Surrogate-model predictions

[ML-r2SCAN+rVV10] RuAl(110) on SiO2(100) (rutile structure) (remark: this method failed a lab check: a work of adhesion's change between two substrates): ideal work of separation (W_sep) = 0.5 J m⁻²
[ML-r2SCAN+rVV10] tetragonal YSi₂(101) with a cubic Ir(100) overlayer: separation work = 4.9 J m⁻²
[ML-r2SCAN+rVV10] L12 ThRh₃(100) with a fcc Pt(110) overlayer: separation work = 4.7 J m⁻²
[ML-r2SCAN+rVV10] tetragonal ScPO₄(110) with a fergusonite NdNbO₄(010) overlayer: separation work = 1.1 J m⁻²
[ML-r2SCAN+rVV10] Sr(111) on Ni2Si(100) (Co2Si structure) (remark: this method has passed no lab check, and failed one on pairs that react): ideal work of separation (W_sep) = 2.5 J m⁻²
[ML-r2SCAN+rVV10] cubic SrF₂(110) with a cubic BaZrO₃(100) overlayer: separation work = 1 J m⁻²
[ML-r2SCAN+rVV10] Ga(010) on ZrC(110) (rock salt structure) (remark: this method has passed no lab check, and failed one on pairs that react): ideal work of separation (W_sep) = 3.4 J m⁻²
[ML-r2SCAN+rVV10] Pnma SrNbO3(010) on P-4m2 Si3Ge(112) [diamond structure (110)] (remark: this method failed a lab check: work of separation): separation work = 1.8 J m⁻²
[ML-r2SCAN+rVV10] cubic MgSe₂(100) with a cubic KCl(110) overlayer: separation work = 0.3 J m⁻²
[ML-r2SCAN+rVV10] cubic ZnSe(110) with an orthorhombic Sr₃GeO(100) overlayer: separation work = 1.2 J m⁻²
[ML-r2SCAN+rVV10] bcc Na(100) with a NaTl-type LiGa(110) overlayer: separation work = 0.8 J m⁻²
[ML-r2SCAN+rVV10] orthorhombic Ba₅Sb₄(100) with a cubic TiN(100) overlayer (remark: this method failed a lab check: work of separation): separation work = 0.8 J m⁻²
[ML-r2SCAN+rVV10] I4/mcm Ba3TiS5(001) on P4/nmm PrOBr(001): separation work = 0.5 J m⁻²
[ML-r2SCAN+rVV10] Pm-3m ZrRu(100) on P4/nmm CuMnAs(001): separation work = 3.8 J m⁻²
[ML-r2SCAN+rVV10] pyrochlore Gd₂Ti₂O₇(110) with a cubic Ge(110) overlayer: separation work = 0.8 J m⁻²
[ML-r2SCAN+rVV10] Fm-3m NdSb(100) on Fm-3m MgO(100) (remark: this method failed a lab check: work of separation): separation work = 0.5 J m⁻²
[ML-r2SCAN+rVV10] Sr(111) on a NaF(001) substrate (remark: this method failed a lab check: a work of adhesion's change between two substrates): ideal work of separation (W_sep) = 0.3 J m⁻²
[ML-r2SCAN+rVV10] R-3c Zr3O(0001) on P63/mmc GaS(0001) (remark: this method failed a lab check: work of separation): separation work = 1.7 J m⁻²
[ML-r2SCAN+rVV10] Al(111) on an YVO₄(110) substrate (remark: this method failed a lab check: a work of adhesion's change between two substrates): ideal work of separation (W_sep) = 0.8 J m⁻²
[ML-r2SCAN+rVV10] I41md TaP(103) on Pnma Ca2Ge(001) (remark: this method failed a lab check: work of separation): separation work = 1.8 J m⁻²
[ML-r2SCAN+rVV10] emplectite BiCuS₂(001) with a tetragonal Sn(100) overlayer (remark: this method failed a lab check: work of separation): separation work = 0.5 J m⁻²
[ML-r2SCAN+rVV10] I41md TaAs(101) on Pbcn Mo2C(101): separation work = 4 J m⁻²
[ML-r2SCAN+rVV10] cubic Li₃Sb(110) with a rhombohedral NaLuS₂(101̄4) overlayer: separation work = 0.6 J m⁻²
[ML-r2SCAN+rVV10] Sb(0001) on a VSi-terminated V₃Si(001) substrate (remark: this method has passed no lab check, and failed one on pairs that react): ideal work of separation (W_sep) = 2.2 J m⁻²